Predictions of a model fitted to DFT (not first-principles results):

ML-r²SCAN predicts that Y5NbVS12 (space group Cmc21) has an estimated minimum vertical gap between the valence and conduction bands of 0.50 eV.
ML-r²SCAN gives CaY2Si2O7F2 (space group P-1) (absolute temperature 300 K) a Wigner coherence term as a percentage of total κ_L of 18.8.